Sr-Ga-Al compound Sr2Ga4Al5 (Pnma) | ML-r²SCAN | B/G 1.53
Sr-Pd-Mn-V compound SrPd2MnV (P4/nmm) | ML-r²SCAN | B/G 2.56
Hf-Rh-Zn compound Hf2RhZn (Fm-3m) | ML-r²SCAN | B/G 4.42
lanthanum germanide LaGe2 (I41/amd) | ML-r²SCAN | B/G 4.08
Pb2La6Cu3RuO16 (C2/m) | ML-r²SCAN | B/G 2.58
strontium magnesium vanadium oxide Sr2MgVO6 (P21/c) | ML-r2SCAN+U | B/G 2.08
ZnSb2F12 (P-1) | ML-r2SCAN+rVV10 | B/G 1.44
Sr-Zr-Al-Tc compound Sr2Zr6AlTc (Cmmm) | ML-r²SCAN | B/G 2.20
Ca2PtSi2 (C2/m) | ML-r²SCAN | B/G 1.68
Y-Mg-Ni-Pd compound Y3Mg3Ni2Pd (P-62m) | ML-r²SCAN | B/G 3.24
Zr4Sc2Tl3SbC4 (R3m) | ML-r²SCAN | B/G 1.72
Sr-Zn-Cu-Ag compound Sr2Zn5Cu3Ag8 (Cmmm) | ML-r²SCAN | B/G 2.78
Nd5BTe4 (I4) | ML-r2SCAN+rVV10 | B/G 1.79
Ca4Cu3Ru (P4/mmm) | ML-r²SCAN | B/G 1.89
LaCa4Zn5 (P4/mmm) | ML-r²SCAN | B/G 1.58
magnesium manganese oxide MgMnO4 (P21/c) | ML-r2SCAN+U | B/G 1.85
mercury manganese aluminum selenide HgMnAl4Se8 (P-4) | ML-r2SCAN+rVV10 | B/G 1.95
potassium gold iodide KAuI3 (P21/c) | ML-r2SCAN+rVV10 | B/G 2.40
Sr-Ho-Ga-Cu compound SrHo6Ga8Cu6 (R-3m) | ML-r²SCAN | B/G 1.64
BaCaSi2N4 (Cm) | ML-r²SCAN | B/G 1.85
C7H4Ag2O6S (P-1) | ML-r2SCAN+rVV10 | B/G 3.32
Ba-Ag-Au-Al compound BaAgAu2Al (I-4m2) | ML-r²SCAN | B/G 4.06
stannite Cu2MgSnS4 | ML-r²SCAN | B/G 2.71
CaNiGe (P4/nmm) | ML-r²SCAN | B/G 1.75
Na2Ca3B5O8(SO4)2(OH)2Br (C2/c) | ML-r²SCAN | B/G 1.70
magnesium lanthanum hafnium oxide MgLa2HfO6 (R3) | ML-r²SCAN | B/G 1.89
cesium manganese fluoride Cs2MnF6 (Fm-3m) | ML-r2SCAN+U | B/G 2.66
Sn2BP (I-42d) | ML-r²SCAN | B/G 1.42
Sc4MnTc2Sn4Rh (R3m) | ML-r²SCAN | B/G 2.10
barium scandium tungsten oxide Ba2ScWO6 (P-1) | ML-r2SCAN+U | B/G 2.19
niobium iron phosphide NbFe2P12 (Pbcn) | ML-r²SCAN | B/G 1.196
Zr4Sc8InAg4Ru7Au2 (Pmmm) | ML-r²SCAN | B/G 2.33